Al₅CuIrSr (space group No. 44)
functional: ML-DFT-r2SCAN
formation energy per atom including spin-orbit coupling: -0.55 eV/atom

Cr₃Ga₂Mo₃ (space group No. 111)
functional: ML-DFT-r2SCAN
formation energy per atom including spin-orbit coupling: 0.00 eV/atom

Sn3ScTe4 (space group Cmmm)
functional: ML-r2SCAN+rVV10
formation energy per atom including spin-orbit coupling: -0.54 eV/atom

AgLiS₃Zr (space group No. 11)
functional: ML-r2SCAN+rVV10
formation energy per atom including spin-orbit coupling: -1.27 eV/atom

Mg₁₄TiY (space group No. 6)
functional: ML-DFT-r2SCAN
formation energy per atom including spin-orbit coupling: 0.02 eV/atom

Au₉Nb₉Pd₃Pt₈Ta₃ (space group No. 99)
functional: ML-DFT-r2SCAN
formation energy per atom including spin-orbit coupling: -0.48 eV/atom

Co₅Fe₄GaHf₂ (space group No. 65)
functional: ML-DFT-r2SCAN
formation energy per atom including spin-orbit coupling: -0.21 eV/atom

Br₆LiNpRb (space group No. 163)
functional: ML-r2SCAN+U+rVV10
formation energy per atom including spin-orbit coupling: -1.75 eV/atom